Estimates, from a fitted model

ML-estimated Debye temperature [kelvin]:
Ca2LaHg4Ir | 169
As2CuLaO6P | 331
CrSbTe3 | 178
Sn0.8In0.2Se | 188
CrSn0.08Sb1.92 | 278
VCuGe | 394
ordered Mo0.5W0.5Nb | 333
Dy4MgIr | 196
SrLaMgO4 | 450
Cu2.95Ag0.05SbSe4 | 236
La6ZnBi15 | 148
CeGe3H | 278
Zr2Ni0.41Fe0.59 | 237
Ru3B2 | 509
Nb0.2Mo0.8 | 423
LaZn3 (P63/mmc) | 272
Mg3Al2Si3S12 (Ia-3d) | 418
W0.66Mo0.34B2 | 630
GdFe2B2O | 498
Cu2NiIn | 289
Ba3Sr4Mg2Cd6P10 | 281
CaSb2Cu2 | 234
Si3Y (Pm-3m) | 413
Y3Sb4Pt7 | 203
W3Si7 | 633
La6ZnAs15 | 273
HfCr0.23As1.77 | 318
BaLa3Fe6Pt2 | 201
Rh4GeP10 | 526
TlP6O7N3H2 (P21/c) | 288
CuBiSeLa | 223
Fe2.64HfTe1.9S0.1 | 234